Predictions of a model fitted to DFT for known or invented materials (not first-principles results).

Compound  Symmetry  Case  Method  Remark  Result
BaSrCrRuO$_{6}$  P6$_{3}$mc, #186  -  ML-DFT (r2SCAN)  without LO-TO splitting  top zone-centre optical mode 775 1/cm
InP/GaAs$_{1-x}$Sb$_{x}$ (x = 0.5625) heterostructure, coherently strained to (001)-oriented GaAs  -  -  ML-HSE06 + SOC  this method failed a lab check  CBO (GaAs$_{0.4375}$Sb$_{0.5625}$ relative to InP) 0.3 eV
digallium trisulfide  Cc, #9  $\mathrm{Fe_{Ga}}$  ML-r2SCAN with HSE06 band edges  further charges may be stable  charge-state transition level (0/−1) referenced to the VBM 1.4 eV
SrSc$_{2}$Te$_{4}$  Pnma, #62  -  ML-evGW0  -  estimated E$_{gap}$ 1.5 eV